Estimates for ideal, clean interfaces

NiSb2 (010) grown on ZrTe2 (0001) by ML-predicted r2SCAN+rVV10 -> work of separation 0.37 J m-2
RuAs2 (101) grown on cubic GaN (100) by ML-predicted r2SCAN+rVV10 -> work of separation 3.06 J m-2
V(110) on W-ended WC(0001) (tungsten carbide structure) by ML-predicted r2SCAN+rVV10 (remark: this method has passed no lab check, and failed one on pairs that react) -> work of separation 6.08 J m-2
CuTe (001) grown on MgSiAs2 (110) by ML-predicted r2SCAN+rVV10 (remark: this method failed a lab check: work of separation) -> work of separation 0.19 J m-2